A fitted model's guesses for real and hypothetical materials (not first-principles results).

When Fe7Se2I10 [C2/m] is calculated with ML-r2SCAN+U+rVV10, the bulk elastic modulus is 21.3 GPa.

When CaLa3Mn2TiNbS12 [P1] is calculated with ML-r2SCAN+U, the bulk elastic modulus is 63 GPa.